Surrogate-model predictions

a hexagonal Pt₂Ge(101̄1)/hexagonal YB₂(101̄1) stack was studied in ML-estimated r²SCAN+rVV10, where its work per unit area to separate the interface into two free surfaces equals 3.46 J/m^2.

a 4H SiC(112̄0)/anti-PbCl2-type Cs₂S(100) stack was studied in ML-estimated r²SCAN+rVV10, where its work per unit area to separate the interface into two free surfaces equals 0.56 J/m^2.

Within ML-estimated r²SCAN+rVV10, Pm-3m VIr3(100) on I4/mmm VNi3(112) is found to have a work per unit area to separate the interface into two free surfaces of 5.67 J/m^2.

a cubic GaAs(111)B/tetragonal Ag₂BaGeS₄(100) stack was studied in ML-estimated r²SCAN+rVV10, where its work per unit area to separate the interface into two free surfaces equals 0.62 J/m^2.

Within ML-estimated r²SCAN+rVV10, a cubic RbF(100)/tetragonal ThOS(001) stack is found to have a work per unit area to separate the interface into two free surfaces of 0.35 J/m^2.

Pm-3m KMgF3(110) on Fm-3m CaF2(110) was studied in ML-estimated r²SCAN+rVV10, where its work per unit area to separate the interface into two free surfaces equals 0.83 J/m^2.

Within ML-estimated r²SCAN+rVV10, a tetragonal Nb₅Ge₃(110)/orthorhombic Ca₂Ge(001) stack (remark: this method failed a lab check: work of separation) is found to have a work per unit area to separate the interface into two free surfaces of 1.82 J/m^2.

Pm-3m NbO(100) on Im-3m Cr(111) was studied in ML-estimated r²SCAN+rVV10, where its work per unit area to separate the interface into two free surfaces equals 3.59 J/m^2.

an orthorhombic CaAg(010)/tetragonal BaTe₃(101) stack was studied in ML-estimated r²SCAN+rVV10 (remark: this method failed a lab check: work of separation), where its work per unit area to separate the interface into two free surfaces equals 2.13 J/m^2.

P213 CoSi(100) on P4/nmm BaZrN2(001) was studied in ML-estimated r²SCAN+rVV10 (remark: this method failed a lab check: work of separation), where its work per unit area to separate the interface into two free surfaces equals 1.87 J/m^2.

Within ML-estimated r²SCAN+rVV10, Pnnm CuSe2(101) on Immm V3B4(001) is found to have a work per unit area to separate the interface into two free surfaces of 3.55 J/m^2.

Within ML-estimated r²SCAN+rVV10, P63mc MoN(10-10) on Pm-3m BaMoO3(100) is found to have a work per unit area to separate the interface into two free surfaces of 3.28 J/m^2.

an α-W(110)/cubic Nb₃Pt(110) stack was studied in ML-estimated r²SCAN+rVV10, where its work per unit area to separate the interface into two free surfaces equals 5.12 J/m^2.

a cubic HfRu(110)/β-W(100) stack was studied in ML-estimated r²SCAN+rVV10, where its work per unit area to separate the interface into two free surfaces equals 4.96 J/m^2.

Within ML-estimated r²SCAN+rVV10, R-3m Bi4Se3(0001) on Fm-3m BaF2(110) (remark: this method failed a lab check: work of separation) is found to have a work per unit area to separate the interface into two free surfaces of 0.2 J/m^2.

a cubic HoTe(100)/hexagonal YGa₂(112̄0) stack was studied in ML-estimated r²SCAN+rVV10, where its work per unit area to separate the interface into two free surfaces equals 1.37 J/m^2.

Within ML-estimated r²SCAN+rVV10, a hexagonal V₂AlC(0001)/orthorhombic NiSi(001) stack is found to have a work per unit area to separate the interface into two free surfaces of 4.42 J/m^2.

a TiO₂(100) [P4₂/mnm]/orthorhombic CaBr₂(100) stack was studied in ML-estimated r²SCAN+rVV10, where its work per unit area to separate the interface into two free surfaces equals 0.57 J/m^2.

Within ML-estimated r²SCAN+rVV10, a hcp Os(0001)/α-Ti₃SiC₂(0001) stack is found to have a work per unit area to separate the interface into two free surfaces of 5.67 J/m^2.

a tetragonal Y₂BiO₂(101)/orthorhombic Pd₃S(001) stack was studied in ML-estimated r²SCAN+rVV10, where its work per unit area to separate the interface into two free surfaces equals 1.85 J/m^2.

Within ML-estimated r²SCAN+rVV10, an orthorhombic PtGe₂(101)/tetragonal CuAu(101) stack is found to have a work per unit area to separate the interface into two free surfaces of 2.18 J/m^2.

Within ML-estimated r²SCAN+rVV10, a cubic YSe(100)/pyrite-type PdAs₂(110) stack is found to have a work per unit area to separate the interface into two free surfaces of 1.68 J/m^2.

a β-Ta₂N(101̄0)/hexagonal Ru(101̄0) stack was studied in ML-estimated r²SCAN+rVV10, where its work per unit area to separate the interface into two free surfaces equals 4.96 J/m^2.

an orthorhombic Y₃Ge₄(001)/cubic BaF₂(111) stack was studied in ML-estimated r²SCAN+rVV10 (remark: this method failed a lab check: work of separation), where its work per unit area to separate the interface into two free surfaces equals 1.01 J/m^2.